Approximate values from a learned model for materials that may not exist:

ML-HSE06 hybrid DFT run on Br₂₂HLi₆Pb₂Zr₆ in P1, #1 finished: electronic polarizability = 85 Å³ per formula unit
ML-r2SCAN with HSE06 band edges run on tetragonal double perovskite GaO₆SbSr₂, Ge atom occupying a Sb lattice site, optimal growth conditions for forming the defect (remark: further charges may be stable) finished: E_form at the VBM (q = 0) = 1.9 eV
ML-r2SCAN meta-GGA run on MgMnRhCu in I-4m2 finished: optical reflectivity R at 450 nm = 56 %
ML-r2SCAN meta-GGA run on Mn2Ni9Rh in P4/mmm finished: −Re(ε)/Im(ε) at a wavelength of 633 nm = 0.3
ML-r2SCAN meta-GGA run on AsSi₂Ti₆ in P6̄2m, #189 finished: interband part of Im ε(ω) at a photon energy of 1.5 eV = 34
ML-HSE06 hybrid DFT run on SeTe₃Zn₄ in P4̄3m, #215, Li atom occupying a Zn lattice site (remark: further charges may be stable) finished: (0/-) acceptor level below the conduction band = 2.0 eV
ML-r2SCAN meta-GGA run on CGaNTi₃ in P3̄m1, #164 finished: longitudinal sound velocity vL = 8.2 km/s
ML-r2SCAN meta-GGA run on BaGa₅ in P6/mmm, #191 finished: heat of formation with spin-orbit effects included = -0.3 eV per atom